Estimated by a model fitted to DFT

## SnSe2(0001) covered by Co2MnGe(110)
ML-predicted r2SCAN+rVV10 results
remark: this method failed a lab check: work of separation
work of separation: 1.61 J/m²

## P-3m1 SiTe2(0001) on I4/mmm Pt2Si(100)
ML-predicted r2SCAN+rVV10 results
work of separation: 1.01 J/m²

## Al(111) covered by Mo3Ge(110)
ML-predicted r2SCAN+rVV10 results
work of separation: 4.44 J/m²

## SrPd2(111) covered by V3Si(100)
ML-predicted r2SCAN+rVV10 results
work of separation: 2.65 J/m²

## TiRu(110) covered by Sn(101)
ML-predicted r2SCAN+rVV10 results
work of separation: 2.83 J/m²

## YNiSb(110) covered by NiSi2(110)
ML-predicted r2SCAN+rVV10 results
remark: this method failed a lab check: work of separation
work of separation: 2.18 J/m²

## Ag2F(10-10) covered by MnAs(10-10)
ML-predicted r2SCAN+rVV10 results
work of separation: 1.35 J/m²

## BiGaO3(001) covered by ZrTe(10-11)
ML-predicted r2SCAN+rVV10 results
remark: this method failed a lab check: work of separation
work of separation: 2.17 J/m²

## AlN(10-10) covered by Ta2AlC(0001)
ML-predicted r2SCAN+rVV10 results
remark: this method failed a lab check: work of separation
work of separation: 2.9 J/m²

## Ni2Ge(001) covered by ScRh3(100)
ML-predicted r2SCAN+rVV10 results
work of separation: 3.86 J/m²

## RuP2(010) covered by GaP(111)A
ML-predicted r2SCAN+rVV10 results
work of separation: 1.56 J/m²

## RbLaSe2(0001) covered by bcc W(110)
ML-predicted r2SCAN+rVV10 results
remark: this method failed a lab check: work of separation
work of separation: 0.27 J/m²

## TaIrTe4(001) covered by CoAl(110)
ML-predicted r2SCAN+rVV10 results
work of separation: 0.98 J/m²

## Pd2Ge(10-10) covered by tetragonal YSi2(103)
ML-predicted r2SCAN+rVV10 results
work of separation: 2.63 J/m²

## Sr2TiO4(110) covered by SrZn2As2(10-11)
ML-predicted r2SCAN+rVV10 results
work of separation: 0.64 J/m²

## SrSi6N8(010) covered by Ni2Ge(001)
ML-predicted r2SCAN+rVV10 results
remark: this method failed a lab check: work of separation
work of separation: 2.68 J/m²

## P63/mmc Nb2AlC(0001) on P63mc PbI2(0001)
ML-predicted r2SCAN+rVV10 results
remark: this method failed a lab check: work of separation
work of separation: 1.09 J/m²

## P21/m In6S7(100) on Pnma NdGaO3(001)
ML-predicted r2SCAN+rVV10 results
work of separation: 0.97 J/m²

## Te2O5(100) covered by TiSi2(001) [Fddd]
ML-predicted r2SCAN+rVV10 results
remark: this method failed a lab check: work of separation
work of separation: 2.95 J/m²

## Pm-3m Pd3Sn(100) on C2/m Pt3Si(110)
ML-predicted r2SCAN+rVV10 results
work of separation: 3.47 J/m²

## P63/mmc Tc(0001) on R-3m Ti8C5(01-15)
ML-predicted r2SCAN+rVV10 results
work of separation: 3.92 J/m²

## rhombohedral Al2O3(0001) covered by Tc(0001)
ML-predicted r2SCAN+rVV10 results
remark: this method failed a lab check: work of separation
work of separation: 2.31 J/m²

## Sc(0001)/corundum-structured Ga2O3(11−20) interface
ML-predicted r2SCAN+rVV10 results
remark: this method failed a lab check: a work of adhesion's change between two substrates
work of separation: 3.92 J/m²

## Cmcm Ta3N5(110) on Cmc21 Bi2GeO5(100)
ML-predicted r2SCAN+rVV10 results
work of separation: 1.66 J/m²